Values estimated by a neural network (not calculations)

[ML-RPBE] CdTi3N4 in I4/mmm, (211) surface: RPBE ΔE_ads(*C) = 3.19 eV
[ML-r2SCAN+rVV10] SrO2(001) [I4/mmm]/GaN(10-10) [P63mc] interface (remark: this method failed a lab check): work of separation = 0.85 J/m^2
[ML-r2SCAN+rVV10 with HSE06 band edges] Rh(111) on NaTaO3(001) (orthorhombic perovskite structure): Schottky barrier height for electrons = 0.68 eV
[ML-HSE06 hybrid DFT] potassium copper mercury fluoride (K3Cu2HgF9) in P-3m1: estimated bandgap energy = 2.42 eV